| Crystal | Method | Remark | Φ<sub>Bn</sub> [eV] |
|---|---|---|---|
| YSi<sub>2</sub>(001) (I4<sub>1</sub>/amd)/LaCuO<sub>2</sub>(01-12) (R-3m) contact | ML-r²SCAN+rVV10 with HSE06 band edges | this method failed a lab check | 1.30 |
| MgAg(100) (Pm-3m)/CdTe(110) (F-43m) contact | ML-r²SCAN+rVV10 with HSE06 band edges | this method failed a lab check | 0.23 |
| FeCo(110) (Pm-3m)/ScAlO<sub>3</sub>(110) (Pnma) contact | ML-r²SCAN+rVV10 with HSE06 band edges | this method failed a lab check | 2.69 |
| TiO(001) (C2/m)/Al<sub>2</sub>O<sub>3</sub>(100) (C2/m) contact | ML-r²SCAN+rVV10 with HSE06 band edges | this method failed a lab check | 1.45 |
| Mo<sub>2</sub>C(010) (Pbcn)/BaZnOS(011) (Cmcm) contact, fit 2 | ML-r²SCAN+rVV10 with HSE06 band edges | this method failed a lab check | 1.13 |
| TiAl(001) (P4/mmm)/NaBr(100) (Fm-3m) contact | ML-r²SCAN+rVV10 with HSE06 band edges | this method failed a lab check | 0.50 |
| ZrPtGe(001) (Pnma)/RuSb<sub>2</sub>(110) (Pnnm) contact | ML-r²SCAN+rVV10 with HSE06 band edges | this method failed a lab check | -0.13 |
| Ta<sub>3</sub>Al<sub>2</sub>C(110) (P4<sub>1</sub>32)/RuAl<sub>2</sub>(001) (Fddd) contact | ML-r²SCAN+rVV10 with HSE06 band edges | this method failed a lab check | 0.75 |
| TiB(001) (Pnma)/Rb<sub>2</sub>Se(110) (Fm-3m) contact | ML-r²SCAN+rVV10 with HSE06 band edges | this method failed a lab check | 0.11 |
| CrB(111) (Cmcm)/AlSb(111)B (F-43m) contact, fit 3 | ML-r²SCAN+rVV10 with HSE06 band edges | this method failed a lab check | 1.08 |
| NbSe<sub>2</sub>(0001) (P6<sub>3</sub>/mmc)/PrSF(001) (P4/nmm) contact | ML-r²SCAN+rVV10 with HSE06 band edges | this method failed a lab check; 4f levels left out | 0.80 |
| Ti<sub>8</sub>C<sub>5</sub>(01-15) (R-3m)/AlInN<sub>2</sub>(010) (Pmc2<sub>1</sub>) [wurtzite (10-10)] contact, fit 2 | ML-r²SCAN+rVV10 with HSE06 band edges | this method failed a lab check | 0.36 |
| LaPd<sub>3</sub>(100) (Pm-3m)/TlAgTe(001) (Pnma) contact | ML-r²SCAN+rVV10 with HSE06 band edges | this method failed a lab check | 0.45 |
| I-4 Zr3Te(110) on Cc Cu2GeS3(010) | ML-r²SCAN+rVV10 with HSE06 band edges | this method failed a lab check | 0.32 |
| I4/mmm TiAl3(101) on P21/c PrCuS2(001) | ML-r²SCAN+rVV10 with HSE06 band edges | this method failed a lab check; 4f levels left out | 0.71 |
| PdCoO<sub>2</sub>(0001) (R-3m)/GaF<sub>3</sub>(01-12) (R-3c) contact | ML-r²SCAN+rVV10 with HSE06 band edges | this method failed a lab check | 1.81 |
| HgIn(11-20) (R-3m)/Al<sub>4</sub>C<sub>3</sub>(0001) (R-3m) contact | ML-r²SCAN+rVV10 with HSE06 band edges | this method failed a lab check | 0.86 |
| Au(111) (Fm-3m)/AlP(110) (F-43m) contact | ML-r²SCAN+rVV10 with HSE06 band edges | this method failed a lab check | 0.91 |
| La(0001) (P6<sub>3</sub>/mmc)/BN(110) (F-43m) contact, fit 3 | ML-r²SCAN+rVV10 with HSE06 band edges | this method failed a lab check | 2.77 |
| Ta<sub>2</sub>B(001) (I4/mcm)/Ag<sub>3</sub>AsS<sub>4</sub>(010) (Pmn2<sub>1</sub>) contact | ML-r²SCAN+rVV10 with HSE06 band edges | this method failed a lab check | 0.74 |
| R-3c Ni3C(01-12) on Pna21 CdP2(100) | ML-r²SCAN+rVV10 with HSE06 band edges | this method failed a lab check | 1.05 |
| Cd(0001) (P6<sub>3</sub>/mmc)/RbLuSe<sub>2</sub>(10-14) (R-3m) contact | ML-r²SCAN+rVV10 with HSE06 band edges | this method failed a lab check | 0.97 |
| P63/mmc Mg(10-10) on Pnma SnS(100) | ML-r²SCAN+rVV10 with HSE06 band edges | this method failed a lab check | 0.27 |
| P63/mmc MnSb(10-10) on Fm-3m Cs2PbCl6(111) | ML-r²SCAN+rVV10 with HSE06 band edges | this method failed a lab check | -0.01 |
| HoMg(110) (Pm-3m)/BP(110) (F-43m) contact | ML-r²SCAN+rVV10 with HSE06 band edges | this method failed a lab check; 4f levels left out | 1.21 |
| cubic SmRh(110)/orthorhombic Ag2BaSnSe4(100) stack | ML-r²SCAN+rVV10 with HSE06 band edges | this method failed a lab check; 4f levels left out | 0.60 |
| P42/mnm MoO2(101) on R-3m Th3N4(0001) | ML-r²SCAN+rVV10 with HSE06 band edges | this method failed a lab check | 0.82 |
| Fe(110) (Im-3m)/MgTe(11-20) (P6<sub>3</sub>mc) contact | ML-r²SCAN+rVV10 with HSE06 band edges | this method failed a lab check | 1.07 |
| WSi<sub>2</sub>(001) (I4/mmm)/CdSiAs<sub>2</sub>(110) (I-42d) contact | ML-r²SCAN+rVV10 with HSE06 band edges | this method failed a lab check | 0.68 |
| YB<sub>4</sub>(100) (P4/mbm)/Cs<sub>2</sub>SnCl<sub>6</sub>(111) (Fm-3m) contact | ML-r²SCAN+rVV10 with HSE06 band edges | this method failed a lab check | 0.06 |
| cubic FeCo(110)/rhombohedral LiCoO2(10-14) stack | ML-r²SCAN+rVV10 with HSE06 band edges | this method failed a lab check | 1.76 |
| CuAu(101) (P4/mmm)/BeO(10-10) (P6<sub>3</sub>mc) contact | ML-r²SCAN+rVV10 with HSE06 band edges | this method failed a lab check | 5.38 |